ML-r²SCAN+rVV10 gives amorphous Ti₀.₉₂W₀.₀₈O₀.₁₁N₁.₃₁ (remark: a learned potential made the glass) an E of 177 GPa.
ML-r²SCAN+rVV10 gives non-crystalline Y–Al–Ta–O (27 at.% Y, 9.8 at.% Al, 2.3 at.% Ta and 60.9 at.% O) (remark: a learned potential made the glass) an E of 117 GPa.